Learned estimates of DFT results for materials that may not exist (not first-principles results):

## a-Sb22As11Se67
an ML model of a learned potential results
dens.: 4.87 g cm⁻³

## YNbO4 (yttrium niobate) [No. 141]
ML-HSE06+D3 results
predicted energy gap: 5.68 eV